Output of a DFT surrogate for real and hypothetical materials:

Al₂CdCl₈ (I4₁/acd, no. 142) by ML-r2SCAN+rVV10 => Debye-averaged speed of sound 1.76 km s⁻¹
Cu₄PdSr₂Ge₃ (P4̄m2, no. 115) by ML-r2SCAN => Debye-averaged speed of sound 2.39 km s⁻¹